At the ML-r2SCAN+rVV10 level, amorphous hafnium lead lanthanum silicon oxide (Pb/(Hf+Pb+La+Si) = 0.32, La/(Hf+Pb+La+Si) = 0.26, Si/(Hf+Pb+La+Si) = 0.06) (remark: a learned potential made the glass) shows an E_form of -3.0 eV/atom.
At the ML-r2SCAN+rVV10 level, amorphous Si58Al27Y15 oxide (remark: a learned potential made the glass) shows an E_form of -3.2 eV/atom.